Estimated by a model fitted to DFT

AlN (aluminum nitride), germanium substitutional on aluminum paired with the nickel interstitial by ML-predicted HSE06 => binding energy (positive if they attract) (Fermi level at the valence band's top) -1.43 eV
2H-molybdenum disulfide (P63/mmc), aluminum substitutional on molybdenum paired with a fluorine substitutional on sulfur by ML-predicted HSE06 (remark: shallow levels aren't counted) => transition level above valence band (0/-1) 0 eV
beta-Ga2O3 (C2/m), Ti on Ga's site next to interstitial H by estimated HSE06 => binding energy (positive if they attract) (Ti_Ga(+1) + H_i(+1) → Ti_Ga–H_i(+2)) -0.39 eV
ZnS (F-43m), Sn migration by the vacancy mechanism, zinc-blende, on Zn's site, paired with a vacancy of Zn, charge 0 by estimated r2SCAN => migration barrier 1.62 eV
m-hafnium oxide, arsenic substitutional on hafnium paired with a tin substitutional on hafnium by ML-predicted HSE06 => binding energy (positive if they attract) (As_Hf(+1) + Sn_Hf(0) → As_Hf–Sn_Hf(+1)) 0.19 eV
monoclinic ZrO2 (P21/c), Sc on Zr's site next to interstitial vanadium (V, which isn't a vacancy) by estimated HSE06 (remark: shallow levels aren't counted) => transition level below conduction band (+1/0) 1.75 eV
rutile tin dioxide, indium substitutional on tin paired with a molybdenum substitutional on tin by estimated HSE06 (remark: shallow levels aren't counted) => transition level above valence band (+1/0) 2.51 eV
MgO (magnesium oxide), lithium substitutional on magnesium paired with a lutetium substitutional on magnesium by surrogate HSE06 (remark: shallow levels aren't counted) => transition level above valence band (+1/0) 0.04 eV
2H-WSe2 (P63/mmc), O on Se's site next to O on Se's site by ML-HSE06 => binding energy (positive if they attract) (O_Se(0) + O_Se(0) → O_Se–O_Se(0)) 0.16 eV
GaN (gallium nitride), silver substitutional on gallium paired with the iron interstitial by ML-estimated HSE06 => binding energy (positive if they attract) (Ag_Ga(0) + Fe_i(+1) → Ag_Ga–Fe_i(+1)) 2.17 eV
BN (F-43m), Sb on B's site next to interstitial Cl by ML-estimated HSE06 => binding energy (positive if they attract) (between neutral defects) 1.66 eV
hexagonal germanium dioxide, arsenic substitutional on oxygen paired with the chlorine interstitial by estimated HSE06 (remark: shallow levels aren't counted) => transition level below conduction band (0/-1) 1.05 eV
Al2O3 (R-3c), P migration by the vacancy mechanism, corundum, on O's site, paired with a vacancy of O, charge 0 by ML-estimated r2SCAN => migration barrier 3.72 eV
Ru (ruthenium), vacancy-mediated aluminum diffusion on the ruthenium sublattice by ML-r2SCAN => migration barrier 2.1 eV
cubic scandium oxide, sulfur substitutional on oxygen paired with a tin substitutional on scandium by ML-HSE06 (remark: shallow levels aren't counted) => transition level above valence band (+3/+1) 1.53 eV
zinc-blende GaAs (F-43m), Cl on As's site next to Cu on Ga's site by ML-estimated HSE06 => binding energy (positive if they attract) (Fermi level at the valence band's top) 1.14 eV
diamond cubic Si (Fd-3m), Be on Si's site next to Sb on Si's site by ML-estimated HSE06 => binding energy (positive if they attract) (Be_Si(-2) + Sb_Si(+1) → Be_Si–Sb_Si(-1)) 1.14 eV
2H-WS2 (P63/mmc), La on W's site next to interstitial H by surrogate HSE06 (remark: shallow levels aren't counted) => transition level above valence band (0/-1) 0.55 eV
ZnSe (zinc selenide), chlorine substitutional on selenium paired with a tantalum substitutional on zinc by ML-HSE06 => binding energy (positive if they attract) (Cl_Se(+1) + Ta_Zn(-1) → Cl_Se–Ta_Zn(0)) 0.82 eV
cubic Y2O3 (Ia-3), O on Y's site next to interstitial Be by ML-estimated HSE06 (remark: shallow levels aren't counted) => transition level above valence band (+3/+2) 1.85 eV
CuAu-I ordered InGaAs2 (P-4m2), fluorine substitutional on arsenic paired with a lutetium substitutional on indium, long-range-ordered alloy by surrogate HSE06 (remark: shallow levels aren't counted) => transition level above valence band (+2/0) 0.42 eV
rutile titanium dioxide (P42/mnm), fluorine substitutional on oxygen paired with a molybdenum substitutional on titanium by ML-estimated HSE06 => binding energy (positive if they attract) (Fermi level at mid-gap) -0.13 eV
Ag (Fm-3m), Sn migration by the vacancy mechanism, fcc, on Ag's site, paired with a vacancy of Ag by surrogate r2SCAN => migration barrier 0.64 eV
Ge (germanium), diffusion of interstitial potassium, singly positive by estimated HSE06 => migration barrier 1.38 eV